Within ML-DFT (r2SCAN), amorphous Si42Al33Mg25 oxide (remark: a learned potential made the glass) is found to have a predicted Eg including tail states of 4.28 eV.
Within ML-DFT (r2SCAN), the (010) surface of TiNi6Cu in Cmm2 is found to have a workfunction of 4.67 eV.
MnLaSi in Pnma was studied in ML-DFT (r2SCAN), where its average linear thermal expansion coefficient at room temperature equals 12.2 ×10⁻⁶ K⁻¹.
KWO(P2O7) in P21/c was studied in ML-r2SCAN+U, where its predicted VBM–CBM gap equals 2.64 eV.